{"formula": "(012) triclinic C4Fr8Li2O8 surface", "sg": "P-1, triclinic", "case": "from the bulk band edges", "xc": "ML-r²SCAN+rVV10", "ionization energy [eV]": 2.17}
{"formula": "(010) monoclinic Ag2FeGeO4 surface", "sg": "Pc, monoclinic", "case": "from the bulk band edges", "xc": "ML-DFT (r2SCAN)", "ionization energy [eV]": 5.10}